Estimates, from a fitted model

ML-estimated band gap E_g [eV]:
CaCe1.2La0.8S4 (#220): 2.1